{"compound": "Au4 Mo4 Nb3 Tc2 V3", "space_group": "P4mm, #99", "method": "ML-DFT (r2SCAN)", "shear modulus G [GPa]": 71}
{"compound": "71SiO2·29La2O3 glass", "method": "ML-r2SCAN+rVV10", "remark": "a learned potential made the glass", "energy of formation [eV atom⁻¹]": -3.4}
{"compound": "As3 Nd1 Sb1 Sc6 Se3", "space_group": "P1, #1", "method": "ML-DFT (PBEsol)", "electrical resistivity at 300 K [uOhm cm]": 25}
{"compound": "barium zinc oxide Ba2ZnO3", "space_group": "C2/c, #15", "method": "ML-DFT (r2SCAN)", "ε∞": 4.0}
{"compound": "(010)-oriented B1 Ba2 Ca1 N6 Pm3 surface", "space_group": "Pc, #7", "system": "from the bulk band edges", "method": "ML-hybrid DFT (HSE06)", "remark": "4f levels left out", "ionization energy [eV]": 2.6}
{"compound": "AuBN2", "space_group": "Pna21", "system": "B on Au's site, in the growth that favours it most", "method": "ML-r2SCAN with HSE06 band edges", "remark": "further charges may be stable", "formation energy with the Fermi level at midgap [eV]": 4.0}
{"compound": "amorphous Si80Sc14Y6 oxide", "method": "an ML model of a learned potential", "volumetric mass density [g/cm^3]": 2.5}
{"compound": "monolayer BiOBr on Bi(01-12)", "method": "ML-r2SCAN+rVV10 with HSE06 band edges", "remark": "this method failed a lab check", "n-type Schottky barrier height [eV]": -0.3}
{"compound": "V3Pd/c-BN(001) Schottky junction", "method": "ML-r2SCAN with HSE06 band edges", "remark": "this method failed a lab check", "n-type Schottky barrier height [eV]": 3.3}
{"compound": "calcium cadmium gallium oxide Ca3CdGa2O7", "space_group": "P222, #16", "method": "ML-r2SCAN+rVV10", "orientation-averaged linear expansion coefficient α(300 K) [10⁻⁶/K]": 9}
{"compound": "ordered Te1.2Se0.8Ru", "space_group": "P1, #1", "system": "V(Te) migration, path: the easiest", "method": "ML-HSE06 on a learned potential's paths", "migration barrier Em [eV]": 2.0}
{"compound": "Ba2 N8 Si5", "space_group": "Pmn2_1, #31", "system": "Al atom occupying a Si lattice site", "method": "ML-r2SCAN with HSE06 band edges", "remark": "further charges may be stable", "E(0/1-) - E_VBM [eV]": 0.9}
{"compound": "CuAl3P2Se2", "space_group": "P-4m2", "system": "As on Se's site", "method": "ML-r2SCAN with HSE06 band edges", "remark": "further charges may be stable", "E(0/1-) - E_VBM [eV]": 0.9}
{"compound": "Ag4 F1 Se2", "space_group": "Cmcm, #63", "method": "ML-hybrid DFT (HSE06)", "predicted energy band gap [eV]": 0.0}
{"compound": "Zr(10-11)/TiPtSn(110) Schottky contact", "method": "ML-r2SCAN+rVV10 with HSE06 band edges", "remark": "this method failed a lab check", "n-type Schottky barrier height [eV]": 0.7}
{"compound": "ordered MgTe0.25Se0.75", "space_group": "P-43m, #215", "system": "Se diffusing interstitially, path: the easiest", "method": "ML-HSE06 on a learned potential's paths", "migration barrier Em [eV]": 0.6}
{"compound": "WSn on an a-Al2O3 substrate, interfacial oxygen 2 nm⁻²", "method": "ML-DFT (r2SCAN)", "remark": "a learned potential made the glass", "unrelaxed W_sep [J m-2]": 1.1}
{"compound": "CaSc4O6", "space_group": "C2/m", "method": "ML-DFT (r2SCAN)", "shear modulus G [GPa]": 95}
{"compound": "FrTlCuF6", "space_group": "Imma", "method": "ML-hybrid DFT (HSE06)", "predicted energy band gap [eV]": 3.1}
{"compound": "sodium lithium dysprosium phosphide Na3Li3DyP3", "space_group": "P-3m1, #164", "method": "ML-DFT (r2SCAN)", "ΔHf [eV atom⁻¹]": -0.9}
{"compound": "intermetallic Co2Rh7", "space_group": "P-31m, #162", "method": "ML-DFT (r2SCAN)", "K0 [GPa]": 254}
{"compound": "β-Al0.25In0.25Ga1.5O3/β-Al0.5Ga1.5O3 on β-Al0.5In0.25Ga1.25O3(−201)", "method": "an ML model of a dielectric-dependent hybrid+SOC", "remark": "this method failed a lab check", "conduction band offset Ec(second layer) − Ec(first layer) [eV]": 0.2}
{"compound": "monolayer MoS2 on NbC(100)", "method": "ML-r2SCAN+rVV10", "unrelaxed work of adhesion [J m-2]": 0.7}
{"compound": "intermetallic LaTh2Os2Ga2", "space_group": "Pnma, #62", "method": "ML-DFT (r2SCAN)", "plasma frequency [eV]": 2.4}